These calculated values have been blurred a little, so none is exact

formula & space group & system & theory & result \\
\hline
m-zirconium oxide & - & carbon substituting for oxygen complexed with magnesium substituting for zirconium (C_O–Mg_Zr) & approximate DFT-HSE06 & association energy (positive = bound) for C_O^2+ + Mg_Zr^2- → (C_O–Mg_Zr)^0 2.1 eV \\
elemental silicon & - & substitutional carbon atom complexed with lithium at an interstitial site (C_Si–Li_i) & approximate DFT-HSE06 & association energy (positive = bound) for Fermi energy at the valence band edge -0.36 eV \\
diamond-cubic Ge & Fd-3m & Ga on Ge's site next to Sn on Ge's site & approximate DFT-HSE06 & association energy (positive = bound) for neutral pair from neutral constituents -0.3 eV \\
4H-carborundum & P63mc, #186 & vanadium substituting for silicon complexed with interstitial carbon & approximate DFT-HSE06 & association energy (positive = bound) for Fermi energy at the valence band edge 0.58 eV \\